ML-r²SCAN + spin-orbit coupling gives LaTlNa₂Br₆ (space group R3) a valence spin splitting of 13.49 meV. ML-r²SCAN + spin-orbit coupling gives Cu₇AgP₈N₁₆ (space group I4̄) a valence spin splitting of 3.55 meV. ML-r²SCAN + spin-orbit coupling predicts that Al₆Ca₁₇Li₂Sb₂₀ (space group Pnma) has a valence spin splitting of 0.00 meV. ML-r²SCAN + spin-orbit coupling predicts that Si₁₂H₁₄CuF₃O₂ (space group P1̄) has a valence spin splitting of 0.00 meV. ML-r²SCAN + spin-orbit coupling gives SiLaTe3 (space group Cmce) a valence spin splitting of 0.00 meV. ML-r²SCAN + spin-orbit coupling predicts that Ca6Na3N5 (space group P42mc) has a valence spin splitting of 0.00 meV. ML-r²SCAN + spin-orbit coupling gives Sm₂SrS₂F₄ (space group I4/mmm) a valence spin splitting of 0.00 meV. ML-r²SCAN + spin-orbit coupling predicts that LiTl₂ICl₆ (space group C2/m) has a valence spin splitting of 0.00 meV.